LaY2Se3 (Immm); ML-r²SCAN+rVV10; bulk modulus B_0 82 GPa
Ga4In5Bi (P4/mmm); ML-r2SCAN; bulk modulus B_0 45.7 GPa
Nb4Cu3Pd12N2 (R3m); ML-r2SCAN; bulk modulus B_0 203 GPa
MgFe5O9 (P21/c); ML-r²SCAN+U+rVV10; bulk modulus B_0 190 GPa
HfW2C3 (R-3m); ML-r2SCAN; bulk modulus B_0 342 GPa
Zn2In2S5 (Cm); ML-r²SCAN+U+rVV10; bulk modulus B_0 53 GPa
ScCrTeO6 (P-31c); ML-r2SCAN; bulk modulus B_0 179 GPa
Mg2SnSe4 (Pnma); ML-r²SCAN+rVV10; bulk modulus B_0 47.3 GPa
Rh2IrIn4 (R-3m); ML-r2SCAN; bulk modulus B_0 136 GPa
NaBaO(OH) (P21); ML-r²SCAN+rVV10; bulk modulus B_0 50.8 GPa
Sr2Cu2O3 (C2); ML-r²SCAN+rVV10; bulk modulus B_0 68 GPa
NaLiCu2Te2 (P4/nmm); ML-r2SCAN; bulk modulus B_0 40.3 GPa
In5Sn5Si5AsP4 (Pmn21); ML-r²SCAN+rVV10; bulk modulus B_0 67 GPa
Y3PdIn3Sn2 (Cm); ML-r2SCAN; bulk modulus B_0 72 GPa
Y4Mn2Ga3Cu5Si6 (P2); ML-r2SCAN; bulk modulus B_0 107 GPa
fluorosulfuric acid (P212121); ML-r2SCAN; bulk modulus B_0 11.5 GPa
Zn32O16TeSe15 (I-4); ML-r2SCAN; bulk modulus B_0 93 GPa
Y5S4 (I4/m); ML-PBEsol; bulk modulus B_0 76 GPa
YScSe4S2 (C2/m); ML-r²SCAN+rVV10; bulk modulus B_0 35.6 GPa
LiNbAlGe53TeRu (Cm); ML-r2SCAN; bulk modulus B_0 68 GPa
Pb4AgTe5 (I4/m); ML-r²SCAN+rVV10; bulk modulus B_0 46.9 GPa
Ti5Te (Cmcm); ML-r2SCAN; bulk modulus B_0 107 GPa
Ba6IrTe2I3 (C2/m); ML-r²SCAN+rVV10; bulk modulus B_0 24.5 GPa
BeMgSn2As4 (Pc); ML-r²SCAN+rVV10; bulk modulus B_0 62 GPa